Estimated by a model fitted to DFT

monoclinic hafnium dioxide (P21/c), complex formed by C substituting for Hf and Li substituting for Hf; ML-HSE06; complex binding energy for Fermi level at the host's own trapped hole's level (energy released on pairing): 0.73 eV